Estimated by a model fitted to DFT

HfZrO4 (HZO) (Pc), Na_Zr–Al_Zr complex, atomically ordered alloy; estimated HSE06; binding energy (positive if they attract) (Al_Zr(0) + Na_Zr(0) → Al_Zr–Na_Zr(0)): 1.39 eV
4H-SiC (P63mc), C on Si's site next to Zn on C's site; ML-estimated HSE06; binding energy (positive if they attract) (Fermi level at the conduction band's bottom): 1.47 eV
monoclinic zirconia, O_i–Zn_Zr complex; estimated HSE06; binding energy (positive if they attract) (Zn_Zr(0) + O_i(+2) → Zn_Zr–O_i(+2)): 1.27 eV
ZnTe (zinc telluride), Nb_Zn–Ga_Zn complex; surrogate HSE06; binding energy (positive if they attract) (Ga_Zn(+1) + Nb_Zn(0) → Ga_Zn–Nb_Zn(+1)): 0.13 eV
AlN (aluminum nitride), Fe_Al–C_N complex; ML-estimated HSE06; binding energy (positive if they attract) (C_N(-1) + Fe_Al(0) → C_N–Fe_Al(-1)): 0.36 eV
monoclinic HfO2 (P21/c), Zr on Hf's site next to interstitial Be; surrogate HSE06; binding energy (positive if they attract) (Zr_Hf(0) + Be_i(+2) → Zr_Hf–Be_i(+2)): 0.05 eV
alpha-alumina (R-3c), Sr_Al–Fe_Al complex; ML-estimated HSE06; binding energy (positive if they attract) (Fe_Al(-2) + Sr_Al(-1) → Fe_Al–Sr_Al(-3)): -0.55 eV
GaN (gallium nitride), F_i–C_N complex; surrogate HSE06; binding energy (positive if they attract) (C_N(+1) + F_i(+1) → C_N–F_i(+2)): 2.68 eV
zinc-blende boron nitride, Mn_i–V_N complex; estimated HSE06 (remark: shallow levels aren't counted); transition level above valence band (+3/+2): 0.76 eV
Si2N2O (Cmc21), Ca on Si's site next to Hf on Si's site; estimated HSE06; binding energy (positive if they attract) (Ca_Si(-1) + Hf_Si(0) → Ca_Si–Hf_Si(-1)): 0.51 eV
LiTaO3 (R3c), Mn migration by the interstitial mechanism, rhombohedral, charge +2; ML-r²SCAN; migration barrier: 1.54 eV
ZrSiO4 (I41/amd), Lu migration by the interstitial mechanism, zircon-type, charge +3; estimated r²SCAN; migration barrier: 0.99 eV
Nb (Im-3m), Ru migration by the vacancy mechanism, bcc, on Nb's site, paired with a vacancy of Nb; estimated r²SCAN; migration barrier: 1.66 eV
Si (silicon), F_i–Co_i complex; surrogate HSE06; binding energy (positive if they attract) (between neutral defects): 1.57 eV
β-Si3N4 (P63/m), Ta on Si's site next to a vacancy of Si; surrogate HSE06; binding energy (positive if they attract) (Ta_Si(+1) + v_Si(-4) → Ta_Si–v_Si(-3)): 3.59 eV
Ge (germanium), K_i–F_i complex; ML-HSE06; binding energy (positive if they attract) (between neutral defects): 1.33 eV
molybdenite (molybdenum disulfide) (P63/mmc), F_i–P_S complex; surrogate HSE06; binding energy (positive if they attract) (between neutral defects): 0.16 eV
AlAs (aluminum arsenide), Al-vacancy-assisted migration of Al-site W, neutral charge state; surrogate r²SCAN; migration barrier: 2.12 eV
InGaZnO4 (IGZO) (P2/m), P_Ga–Cd_Zn complex, atomically ordered alloy; ML-estimated HSE06; binding energy (positive if they attract) (between neutral defects): 0.2 eV
CdTe (F-43m), vanadium migration by the interstitial mechanism, zinc-blende, charge +1; ML-predicted r²SCAN; migration barrier: 0.74 eV
cubic boron arsenide (F-43m), H_i–Mg_B complex; ML-predicted HSE06; binding energy (positive if they attract) (Mg_B(-1) + H_i(-1) → Mg_B–H_i(-2)): -0.27 eV
SrTiO3 (I4/mcm), Nb migration by the interstitial mechanism, tetragonal, charge +5; ML-HSE06; migration barrier: 3.19 eV
wurtzite beryllium oxide (P63mc), V_Be–I_O complex; ML-estimated HSE06 (remark: shallow levels aren't counted); transition level above valence band (-1/-3): 9.22 eV
cuprite (cuprous oxide), W_Cu–P_O complex; surrogate HSE06; binding energy (positive if they attract) (Fermi level at the conduction band's bottom): 0.45 eV
orthorhombic nickel monosilicide, Si-vacancy-assisted migration of Si-site Cu; ML-estimated r²SCAN; migration barrier: 1.68 eV
α-quartz silica (P3221), Y_Si–C_O complex; estimated HSE06 (remark: shallow levels aren't counted); transition level above valence band (-1/-2): 5.83 eV
GaAs (gallium arsenide), Ta_Ga–As_Ga complex; ML-HSE06; binding energy (positive if they attract) (As_Ga(0) + Ta_Ga(0) → As_Ga–Ta_Ga(0)): 0.37 eV
zinc-blende ZnS (F-43m), C on S's site next to N on S's site; estimated HSE06 (remark: shallow levels aren't counted); transition level above valence band (+1/-1): 1.13 eV
ZnO (zinc oxide), interstitial C diffusion, 2- charge state; ML-predicted r²SCAN; migration barrier: 1.4 eV
bulk 2H-tungsten disulfide, interstitial Ge diffusion, 4+ charge state; ML-predicted HSE06; migration barrier: 1.43 eV
cubic diamond (carbon), Y_C–Al_C complex; ML-predicted HSE06; binding energy (positive if they attract) (Al_C(0) + Y_C(+1) → Al_C–Y_C(+1)): 4.38 eV
anatase TiO2 (I41/amd), Sn on Ti's site next to Y on Ti's site; ML-HSE06; binding energy (positive if they attract) (between neutral defects): -0.03 eV